GeIrSe (P21), Sb on Se's site, in the growth that favours it most by ML-r²SCAN with HSE06 band edges (remark: further charges may be stable) -> defect formation energy at mid-gap 0.74 eV
ordered ZnTe0.5Se0.5 (R3m), O_Te center, at the chemical potential limit most favorable to the defect by ML-r²SCAN+rVV10 with HSE06 band edges (remark: further charges may be stable) -> defect formation energy at mid-gap 1.00 eV
RuAsP (Pmn21), C_P center, at the chemical potential limit most favorable to the defect by ML-r²SCAN with HSE06 band edges (remark: further charges may be stable) -> defect formation energy at mid-gap 3.07 eV
Er3SmS6 (P21/m), Er_i center, at the chemical potential limit most favorable to the defect by ML-r²SCAN with HSE06 band edges (remark: further charges may be stable) -> defect formation energy at mid-gap -0.11 eV
MgSiAsP (I212121), H_i center by an ML model of the study of a defect (r²SCAN, against HSE06's band edges) (remark: further charges may be stable) -> ΔHf of the defect at EF = E_VBM + Eg/2 in its most favorable growth limit 1.40 eV
MgHgS2 (Cm), Mg vacancy, in the growth that favours it most by ML-r²SCAN+rVV10 with HSE06 band edges (remark: further charges may be stable) -> defect formation energy at mid-gap 1.84 eV
PuCdCsTe3 (Cmcm), V_Cs center, at the chemical potential limit most favorable to the defect by ML-r²SCAN with HSE06 band edges (remark: further charges may be stable) -> defect formation energy at mid-gap 0.28 eV
Nb2Mg4O9 (P-3c1), Li_Mg center, at the chemical potential limit most favorable to the defect by ML-r²SCAN with HSE06 band edges (remark: further charges may be stable) -> defect formation energy at mid-gap 0.26 eV
ScLiSe2 (R-3m), H_i center by an ML model of the study of a defect (r²SCAN, against HSE06's band edges) (remark: further charges may be stable) -> ΔHf of the defect at EF = E_VBM + Eg/2 in its most favorable growth limit 1.83 eV
MgCs2Br4 (Cmmm), V_Br center, at the chemical potential limit most favorable to the defect by ML-r²SCAN with HSE06 band edges (remark: further charges may be stable) -> defect formation energy at mid-gap -0.11 eV
ordered AgAlTe1.5S0.5 (C2), Fe_Al center, at the chemical potential limit most favorable to the defect by ML-r²SCAN+rVV10 with HSE06 band edges (remark: further charges may be stable) -> defect formation energy at mid-gap 0.38 eV
ordered Ga0.75Al0.25P (I-42m), Mg_Ga center by an ML model of the study of a defect (r²SCAN, against HSE06's band edges) (remark: further charges may be stable) -> ΔHf of the defect at EF = E_VBM + Eg/2 in its most favorable growth limit 0.42 eV
ZnBa2Si2O7 (C2/c), Tl_Zn center, at the chemical potential limit most favorable to the defect by ML-r²SCAN with HSE06 band edges (remark: further charges may be stable) -> defect formation energy at mid-gap 0.98 eV
BaLaAuTeSe2 (Cmcm), Zr on La's site, in the growth that favours it most by ML-r²SCAN+rVV10 with HSE06 band edges (remark: further charges may be stable) -> defect formation energy at mid-gap 1.23 eV
BeCu2GeS4 (I-42m), Tl_Ge center, at the chemical potential limit most favorable to the defect by ML-r²SCAN with HSE06 band edges (remark: further charges may be stable) -> defect formation energy at mid-gap 1.93 eV
ZnLi4As2 (R-3m), Cu_Zn center, at the chemical potential limit most favorable to the defect by ML-r²SCAN+rVV10 with HSE06 band edges (remark: further charges may be stable) -> defect formation energy at mid-gap 0.47 eV
CuCs2AsO4 (P21/m), Cs_Cu center, at the chemical potential limit most favorable to the defect by ML-r²SCAN with HSE06 band edges (remark: further charges may be stable) -> defect formation energy at mid-gap 1.46 eV
La3SbO3 (C2/m), N_O center, at the chemical potential limit most favorable to the defect by ML-r²SCAN with HSE06 band edges (remark: further charges may be stable) -> defect formation energy at mid-gap -0.55 eV
LaOCl (P4/nmm), V_Cl center, at the chemical potential limit most favorable to the defect by ML-r²SCAN with HSE06 band edges (remark: further charges may be stable) -> defect formation energy at mid-gap -1.24 eV
SrSe3 (Pc), As_Se center, at the chemical potential limit most favorable to the defect by ML-r²SCAN+rVV10 with HSE06 band edges (remark: further charges may be stable) -> defect formation energy at mid-gap 0.78 eV
Pd2BaS3 (P41212), V_Pd center, at the chemical potential limit most favorable to the defect by ML-r²SCAN with HSE06 band edges (remark: further charges may be stable) -> defect formation energy at mid-gap 1.19 eV
TiGa4Te8 (C2/m), V_Ga center, at the chemical potential limit most favorable to the defect by ML-r²SCAN with HSE06 band edges (remark: further charges may be stable) -> defect formation energy at mid-gap 0.79 eV
LuGa3O6 (Cm), H_i center by an ML model of the study of a defect (r²SCAN, against HSE06's band edges) (remark: further charges may be stable) -> ΔHf of the defect at EF = E_VBM + Eg/2 in its most favorable growth limit -0.02 eV
ordered CuGaTe1.5S0.5 (C2), Co_Cu center by an ML model of the study of a defect (r²SCAN+rVV10, against HSE06's band edges) (remark: further charges may be stable) -> ΔHf of the defect at EF = E_VBM + Eg/2 in its most favorable growth limit 0.61 eV
Cs2NaGdCl6 (Fm-3m), Gd on Na's site, in the growth that favours it most by ML-r²SCAN+rVV10 with HSE06 band edges (remark: further charges may be stable) -> defect formation energy at mid-gap -2.03 eV
ordered ZnTe0.8S0.2 (R3m), Li_Zn center, at the chemical potential limit most favorable to the defect by ML-r²SCAN with HSE06 band edges (remark: further charges may be stable) -> defect formation energy at mid-gap -0.32 eV
SrGeN2 (Pbca), C_N center, at the chemical potential limit most favorable to the defect by ML-r²SCAN with HSE06 band edges (remark: further charges may be stable) -> defect formation energy at mid-gap 2.46 eV
YNiSb (F-43m), Al on Sb's site, in the growth that favours it most by ML-r²SCAN with HSE06 band edges (remark: further charges may be stable) -> defect formation energy at mid-gap 1.45 eV
Ge4Se3O (Pmn21), H_O center by an ML model of the study of a defect (r²SCAN, against HSE06's band edges) (remark: further charges may be stable) -> ΔHf of the defect at EF = E_VBM + Eg/2 in its most favorable growth limit 0.94 eV
Ti2Tb2O5S2 (I4/mmm), F_S center, at the chemical potential limit most favorable to the defect by ML-r²SCAN with HSE06 band edges (remark: further charges may be stable) -> defect formation energy at mid-gap -0.48 eV
ULi2Cs2S4 (C2/m), Cs_S center, at the chemical potential limit most favorable to the defect by ML-r²SCAN with HSE06 band edges (remark: further charges may be stable) -> defect formation energy at mid-gap 2.38 eV
SiSe2 (P21/c), P_Si center, at the chemical potential limit most favorable to the defect by ML-r²SCAN+rVV10 with HSE06 band edges (remark: further charges may be stable) -> defect formation energy at mid-gap 0.82 eV